# Surrogate-model predictions for known or invented materials (not calculations)

When Al16BeBa7O32 [No. 143] is calculated with ML-r²SCAN0, the static dielectric constant is 9.0.

We ran ML-RPBE on the (1 1 0) surface plane of Al2Sc2N5 [No. 55] and found that its adsorption energy of O by RPBE is -0.56 eV.

We ran ML-DFT (r2SCAN) on the (011) surface of CaTaO3 [Pnma] and found that its surface energy is 1.20 J/m2.

We ran ML-DFT (r2SCAN) on Rh2BiIn4 [R-3m] and found that its plasma frequency is 5.04 eV.